an ML model of a dielectric-dependent hybrid + SOC predicts that the CaxPb1−xZrO3 (x = 0.5)/BaxSr1−xTiO3 (x = 0.5) interface, strained to NdScO3 (001) (remark: this method failed a lab check) has a CBM of Ba0.5Sr0.5TiO3 relative to Ca0.5Pb0.5ZrO3 of -1.86 eV. ML-r2SCAN+U predicts that Zr2TiO6 [P2_12_12_1] has a modulus of rigidity (G) of 80 GPa. ML-r²SCAN gives the (010) surface of Cu5AlSi [Cm] a vacuum work function of 4.83 eV. ML-r²SCAN gives Rh6VO4(PO4)5 [C2] (temp. 300 K) a lattice thermal conductivity without isotope scattering of 4.2 W/m-K. ML-r²SCAN predicts that amorphous Si25.9Ta4Y3.3O66.8 (remark: a learned potential made the glass) has a formation energy of -3.00 eV per atom. ML-r2SCAN+rVV10 with HSE06 band edges predicts that a Mg atom occupying an In lattice site in ordered LiInS0.5Se1.5 [C2] (remark: further charges may be stable) has a (-1/0) defect level above the top of the valence band of 0.53 eV. ML-r2SCAN+rVV10 gives ABW-type LiZnPO4·H2O a formation energy per atom of -1.94 eV per atom. an ML model of a dielectric-dependent hybrid + SOC predicts that the NaSbO3/BaSnO3 interface, strained to NaTaO3 (001) (remark: this method failed a lab check) has a VBM of NaSbO3 relative to BaSnO3 of -0.38 eV.